Machine-learning estimates, not calculations

zirconium orthosilicate (ZrSiO$_{4}$) (I4$_{1}$/amd), Sb$_{i}$ diffusion, zircon-type, -1 charge state by estimated HSE -> migration barrier 0.51 eV
silicon dioxide (SiO$_{2}$) (P3$_{2}$21), Fe$_{i}$ diffusion, α-quartz, neutral by surrogate r²SCAN -> migration barrier 0.38 eV
tetragonal strontium titanium oxide, Sc–Lu complex (ScTi–LuSr) by ML-predicted HSE -> binding energy (positive if they attract) (Fermi level at the conduction band's bottom) -0.1 eV
gallium(III) arsenide (GaAs) (F$\bar{4}$3m), Sn$_{i}$ diffusion, zinc-blende, +4 charge state by surrogate r²SCAN -> migration barrier 1.78 eV
CuAu-I ordered InGaAs$_{2}$, O–Cr complex (O$_{i}$–Cr$_{i}$), ordered mixed crystal by surrogate HSE (remark: shallow levels aren't counted) -> transition level above valence band (+2/+1) 0.16 eV
wurtzite GaN (P63mc), Ba on Ga's site next to Mn on Ga's site by ML-estimated HSE -> binding energy (positive if they attract) (Ba_Ga(0) + Mn_Ga(+1) → Ba_Ga–Mn_Ga(+1)) 1.03 eV
dicopper oxide (Cu$_{2}$O) (Pn$\bar{3}$m), Mo–Fe complex (MoCu–FeCu) by ML-estimated HSE (remark: shallow levels aren't counted) -> transition level above valence band (+2/+1) 0.67 eV
m-hafnium dioxide, N–Co complex (N$_{i}$–Co$_{i}$) by ML-HSE -> binding energy (positive if they attract) (between neutral defects) 2.46 eV
α-aluminium oxide (R$\bar{3}$c), F–Ge complex (F$_{i}$–Ge$_{Al}$) by estimated HSE -> binding energy (positive if they attract) (Ge_Al(-1) + F_i(-1) → Ge_Al–F_i(-2)) 0.08 eV
monoclinic ZrO2 (P21/c), Ti on Zr's site next to interstitial N by ML-HSE -> binding energy (positive if they attract) (Fermi level at the conduction band's bottom) -0.17 eV
trisilicon tetranitride (Si$_{3}$N$_{4}$) (P6$_{3}$/m), Lu$_{i}$ diffusion, β-phase, +3 charge state by ML-predicted r²SCAN -> migration barrier 0.39 eV
HfZrO4 (Pc), Al migration by the interstitial mechanism, ordered ferroelectric, charge +1 by surrogate r²SCAN -> migration barrier 1.89 eV